Approximate values: calculated results with some random noise added.

The approximate r2SCAN+rVV10 with HSE06 band edges result for the VBM of CdSe relative to MgF2 of MgF2(110) with a cubic CdSe(110) overlayer is 4.68 eV.
Using approximate DFT-HSE06, we find that the migration barrier for 3D diffusion for As_i migration in zinc-blende boron nitride (-1 charge state) is about 7.43 eV.
Turning to Ge_Al–V_N in w-aluminum nitride, the approximate DFT-HSE06 pairing energy (positive if bound) for Ge_Al (q = +1) + V_N (q = +2) ⇌ (Ge_Al-V_N) (q = +3) amounts to about -1.0 eV.
For a system consisting of crystalline W3VC4 in contact with a-Al2O3, with 2 O/nm² at the interface (remark: a learned potential made the glass), the approximate DFT-r2SCAN rigid work of separation is 2.0 J/m^2.
For P42/nmc HfO2(001) on P-4m2 Si3Ge(110) [diamond structure (100)], the CBM of HfO2 relative to Si3Ge at the approximate r2SCAN+rVV10 with HSE06 band edges level of theory is 0.89 eV.
The approximate DFT-r2SCAN value of the segregation energy from bulk Ge for Si0.5Ge0.5 on Ge(001) with a substitutional C impurity (Ge or Si site) at the interface (impurity sheet density 0.78×10¹⁴ cm⁻²) (remark: the alloy is an ordered stand-in) is -0.2 eV.
What does approximate r2SCAN+rVV10 give for the ideal work of separation (W_sep) of Pd(001) on IrO2(100) (rutile structure)? about 2.22 J/m^2.
